# Output of a DFT surrogate for possibly hypothetical materials (not simulated directly)

We ran ML-r²SCAN on intermetallic Zr2HfAl3 (space group P6_3/mmc, #194) and found that its resistivity times mean free path along best axis is 14.5 ×10⁻¹⁶ Ω m².
We ran ML-r2SCAN shifted to the HSE06 gap on Gd2Lu2Hg3As3Se9O6 (space group P-1, #2) and found that its refractive index at 589 nm (along c) is 2.90.
When intermetallic ScMg2Sn3 (space group Cmmm, #65) is calculated with ML-r²SCAN, the density is 5.37 g/cm³.
When RuCaTa4O12 (ruthenium calcium tantalum oxide) (space group C2, #5) is calculated with ML-r2SCAN+U, the hydrostatic bulk modulus is 197 GPa.